Estimated by a model fitted to DFT

With surrogate r2SCAN+rVV10, we obtain for the fcc Cu(111)/orthorhombic LaAsTe(001) interface (remark: this method failed a lab check: work of separation) a work of separation per unit area of 1.55 J/m^2.
Calculations on I4/mmm TiGa3(112) on P42/nmc ZrO2(100) with surrogate r2SCAN+rVV10 (remark: this method failed a lab check: work of separation) yield a work of separation per unit area of 1.3 J/m^2.
With surrogate r2SCAN+rVV10, we obtain for the cubic Rb$_{2}$Te(110)/orthorhombic Zn$_{2}$SnO$_{4}$(010) [spinel (110)] interface a work of separation per unit area of 0.96 J/m^2.
Calculations on Fm-3m YH2(111) on I41md NbP(101) with surrogate r2SCAN+rVV10 yield a work of separation per unit area of 2.54 J/m^2.